Estimated by a model fitted to DFT

Task: estimate the ML-predicted r2SCAN+rVV10 result for NaLuS2(10-14) covered by Th2N2Te(102).
Answer: work per unit area to separate the interface into two free surfaces 0.92 J/m2

Q: What does ML-predicted r2SCAN+rVV10 give for Mg2Sn(110) covered by LaMg(110) (remark: this method failed a lab check: work of separation)?
A: The work per unit area to separate the interface into two free surfaces is 1.54 J/m2.

Task: estimate the ML-predicted r2SCAN+rVV10 result for MgTa2O6(101) covered by YSi(010) (remark: this method failed a lab check: work of separation).
Answer: work per unit area to separate the interface into two free surfaces 1.39 J/m2

Q: What does ML-predicted r2SCAN+rVV10 give for Ta3B2(100) covered by Cu2SnTe3(010)?
A: The work per unit area to separate the interface into two free surfaces is 2.61 J/m2.